Approximate values: calculated results with some random noise added.

Here the (0/+) level relative to the valence band maximum for N on O's site next to a vacancy of O in α-quartz GeO2 (P3121) (remark: N_O–v_O(+1) has rearranged away from the named sites; N_O–v_O(0) has rearranged away from the named sites) is given by approximate PBE0 as 4.0 eV.
Next is interstitial H next to interstitial H in α-quartz GeO2 (P3121), where approximate HSE06 puts the metastable (0/+) level relative to the valence band maximum at about 3.08 eV.
Method: approximate r2SCAN; property: solute energy relative to the main interface site (Ge site, second atomic layer on the Ge side); structure: the Ge/Si(110) heterojunction with Te on an interfacial Ge or Si site (1.59×10¹⁴ atoms/cm²); value: about 0.02 eV.
For the ΔSBH for electrons for In_Ge at the a-Ti0.50(Si,Ge)0.50/Si0.5Ge0.5 contact (plane 3, site 4, 2 Ge + 2 Si neighbours, sample 1), the approximate r²SCAN (VASP, relaxed) value is 0.6 eV.
In this work, the work of separation with slabs frozen at the interface geometry for largely disordered SrTa on amorphous Al2O3 (remark: a learned potential made the glass) at the approximate r2SCAN level is 3.92 J/m².
Within the approximate r2SCAN approximation, the bulk-to-interface segregation energy ΔE_seg (GaAs bulk reference) for iron substituted for gallium or indium at the interface between In0.25Ga0.75As and the GaAs(001) substrate (1.56×10¹⁴ atoms/cm²) takes the value about -0.10 eV.
Using approximate HSE06, we find that the metastable (3-/2-) level relative to the valence band maximum for a tantalum–vacancy defect pair (TaZr–VZr) in baddeleyite (zirconia) is about 1.74 eV.
This section concerns a GaSb/InPSb (68.75% Sb) heterostructure, strained to InP0.3125Sb0.6875 (001), whose conduction band offset (InP0.3125Sb0.6875 relative to GaSb) in approximate HSE06 + SOC is about -0.4 eV.
In the approximate r²SCAN+rVV10 description of V3Sb(111) on a Ti2N(110) substrate, the work of separation per unit area is about 4.3 J/m².
Question: For the ZrSe2/WS2 vdW heterojunction (remark: this method failed a lab check: barrier for holes), what is the valence band offset (WS2 relative to ZrSe2) in approximate r²SCAN+rVV10 with HSE06 band edges? Answer: -0.1 eV.
System: Al0.375Ga0.625As0.5625Sb0.4375/Al0.0625Ga0.9375As0.4375Sb0.5625 on InP(001); functional: approximate HSE06 + SOC; valence band offset (Al0.375Ga0.625As0.5625Sb0.4375 relative to Al0.0625Ga0.9375As0.4375Sb0.5625): -0.11 eV.
The short answer is that the approximate r2SCAN impurity energy at the interface relative to the Ge interior for the Si0.5Ge0.5/Ge(001) heterojunction with an interfacial Ge or Si atom replaced by Te (1.55×10¹⁴ atoms/cm²) (remark: the alloy is an ordered stand-in) is about -0.2 eV.
For an indium–hydrogen defect pair (In_Ga–H_i) in β-gallium oxide, the binding energy for Fermi level in the middle of the gap (isolated defects minus complex) expected from approximate HSE06 is 0.52 eV.
For an oxygen–phosphorus defect pair (ON–PSi) in β-silicon nitride, the metastable (2-/-) level relative to the valence band maximum at the approximate HSE06 level of theory is about 4.56 eV.
The short answer is that the approximate r2SCAN dopant energy on the Ga sublattice deep inside In0.5Ga0.5As, relative to the primary interface site for manganese substituted for gallium or indium at the interface between In0.5Ga0.5As and the InP(001) substrate (1.43×10¹⁴ atoms/cm²) is -0.06 eV.
With exchange and correlation described by approximate HSE06, the binding energy for Si_In^+ + Si_In^+ → (Si_In–Si_In)^2+ (isolated defects minus complex) for a silicon–silicon defect pair (SiIn–SiIn) in bixbyite indium oxide (Ia-3, no. 206) is about 0.12 eV.
Approximate r2SCAN | Zr in Co at 450 K | intergranular segregation free energy | -1.40 eV
